1. I4/mcm Hf2Ge(211) on P21/c HfO2(111): ML-r²SCAN+rVV10 with HSE06 band edges (remark: this method failed a lab check) electron barrier height 1.30 eV
2. Fm3̄m Au(110) contact to F4̄3m BAs(100): ML-r²SCAN+rVV10 with HSE06 band edges (remark: this method failed a lab check) electron barrier height 1.47 eV
3. Pmmn Cu3Sn(100) on R-3m BaTiF6(01-12): ML-r²SCAN+rVV10 with HSE06 band edges (remark: this method failed a lab check) electron barrier height 0.76 eV
4. Cmcm ZrGe₂(010) contact to Fm3̄m CaF₂(110): ML-r²SCAN+rVV10 with HSE06 band edges (remark: this method failed a lab check) electron barrier height 2.12 eV
5. Pm3̄n Nb₃Te(110) contact to R3̄m Bi₂Te₃(0001): ML-r²SCAN+rVV10 with HSE06 band edges (remark: this method failed a lab check) electron barrier height -0.49 eV
6. P4/mcc NbTe4(100) on F-43m GaSb(100): ML-r²SCAN+rVV10 with HSE06 band edges (remark: this method failed a lab check) electron barrier height 0.63 eV
7. Pnma TiSi(001) contact to Pa3̄ MgSe₂(100): ML-r²SCAN+rVV10 with HSE06 band edges (remark: this method failed a lab check) electron barrier height 1.56 eV
8. P6̄m2 WN(0001) contact to R3̄ CaPdF₆(011̄2): ML-r²SCAN+rVV10 with HSE06 band edges (remark: this method failed a lab check) electron barrier height 1.14 eV